{"formula": "melt-quenched amorphous Ga41.4O51.6N7", "xc": "ML-HSE06", "remark": "a learned potential made the glass", "estimated gap with tail states [eV]": 3.53}
{"formula": "gold", "case": "isolated Zn solute atom", "xc": "ML-r2SCAN", "E_sol relative to the pure solute element [eV]": -0.53}
{"formula": "monoclinic NbSe4", "sg": "C2/c, no. 15", "xc": "ML-r2SCAN+rVV10 and PBEsol+U", "static dielectric constant": 11.0}
{"formula": "monolayer PtS2 on AuIn2(111)", "xc": "ML-r2SCAN+rVV10 with HSE06 band edges", "remark": "this method failed a lab check", "electron Schottky barrier [eV]": 0.81}
{"formula": "ScZn12 on H-terminated diamond(001)", "xc": "ML-r2SCAN with HSE06 band edges", "remark": "this method failed a lab check", "electron Schottky barrier [eV]": 4.91}
{"formula": "MgRh2Pt", "sg": "Imma", "xc": "ML-r2SCAN", "shear modulus of elasticity [GPa]": 97}
{"formula": "cubic LiMgPtSn", "sg": "F-43m, no. 216", "xc": "ML-r2SCAN", "shear modulus of elasticity [GPa]": 45.7}
{"formula": "orthorhombic Ca2Cr3MnO16Ti3", "sg": "Pbcn, no. 60", "xc": "ML-r2SCAN+U", "hole eff. mass [m_0]": 13.2}